Surrogate-model predictions

Compound  Theory  Remark  Separation work [J/m2]
F-43m GaAs(100) on I-4 ZnIn2Se4(001)  estimated r²SCAN+rVV10  -  1.9
hexagonal Ru(0001) on top of trigonal MgI2(0001)  estimated r²SCAN+rVV10  this method failed a lab check: work of separation  0.5
half-Heusler LiAlGe(110) on top of monoclinic As2S3(010)  estimated r²SCAN+rVV10  -  0.8
Pmn21 WTe2(001) on R-3m CdCl2(0001)  estimated r²SCAN+rVV10  this method failed a lab check: work of separation  0.2
tetragonal Sn(110) on top of trigonal Ti3O(10-11)  estimated r²SCAN+rVV10  -  3.2
NaCl-type NdTe(100) on top of ε-GaSe(0001)  estimated r²SCAN+rVV10  this method failed a lab check: work of separation  0.4
bct Pa(110) on top of cubic CoGa(110)  estimated r²SCAN+rVV10  -  4
L12 CuAu3(100) on top of pyrochlore Gd2Ti2O7(110)  estimated r²SCAN+rVV10  this method failed a lab check: work of separation  0.9